Estimated by a model fitted to DFT

formula & theory & remark & work of separation [J/m²] \\
\hline
film of tetragonal TiAlN₂(001) [rock salt (100)] on rhombohedral RbSmS₂(0001) & surrogate r2SCAN+rVV10 & this method failed a lab check: work of separation & 0.25 \\
film of δ-NbN(100) on orthorhombic Ba₂PdF₆(100) & surrogate r2SCAN+rVV10 & this method failed a lab check: work of separation & 1.51 \\
film of orthorhombic Pd₇Se₄(010) on bcc V(110) & surrogate r2SCAN+rVV10 & - & 3.99 \\
film of C40 NbGe₂(101̄0) on cubic CsAu(110) & surrogate r2SCAN+rVV10 & this method failed a lab check: work of separation & 1.01 \\
film of cubic LaZn(100) on orthorhombic In₄Se₃(100) & surrogate r2SCAN+rVV10 & this method failed a lab check: work of separation & 2.27 \\
film of cubic Ir(110) on TiSi₂(001) [Fddd] & surrogate r2SCAN+rVV10 & - & 5.13 \\
film of tetragonal Ag₄SiO₄(101) on hexagonal BN(0001) & surrogate r2SCAN+rVV10 & - & 0.51 \\
TiC(110) (rock salt type)–CuPd(110) interface & surrogate r2SCAN+rVV10 & this method has passed no lab check, and failed one on pairs that react & 3.8 \\